A fitted model's guesses for real and hypothetical materials.

Q: What does ML-r²SCAN with hybrid band edges give for InP with an a-Zr$_{0.6}$Ge$_{0.4}$O$_{2}$ overlayer (remark: a learned potential made the glass; this method failed a lab check)?
A: The conduction band offset ΔE$_{c}$ (positive if lower in InP) is 2.2 eV.

Task: estimate the ML-DFT (r2SCAN) result for tetragonal CaGaSiZn$_{2}$ (I$\bar{4}$m2).
Answer: plasma frequency ω$_{p}$ 5.3 eV

Task: estimate the ML-r²SCAN+U result for FeLuTeO6 (P42nm) (remark: without LO-TO splitting).
Answer: top zone-centre optical mode 769 cm-1

Task: estimate the ML-DFT (r2SCAN) result for the (001) surface of MnAu4Zn2 (I4/mmm).
Answer: vacuum work function 4.5 eV